Surrogate-model predictions for real and hypothetical materials:

Crystal & Symmetry & System & Method & Workfunction [eV] \\
\hline
Ti2Si (titanium silicide) & I4/mcm, #140 & (110) slab & ML-r2SCAN meta-GGA & 3.41 \\
In7Ge2Te2 & Imm2 & (132) surface & ML-r2SCAN meta-GGA & 4.19 \\
Hf4AlAgPd11 & P4/mmm & (001) surface & ML-r2SCAN meta-GGA & 4.30 \\
SrCoGe & P4/nmm & (111) surface & ML-r2SCAN+rVV10 & 3.21 \\
Sc3NiSi3 (scandium nickel silicide) & Pnma, #62 & (001) slab & ML-r2SCAN meta-GGA & 3.42 \\
BaLaPdSn intermetallic & Pmmn, #59 & (001) slab & ML-r2SCAN+rVV10 & 1.96 \\
MgCu4P2 (magnesium copper phosphide) & P2_1/c, #14 & (20-1) slab & ML-r2SCAN meta-GGA & 4.36 \\
Na3IrB (sodium iridium boride) & P4/nmm, #129 & (103) slab & ML-r2SCAN meta-GGA & 2.86 \\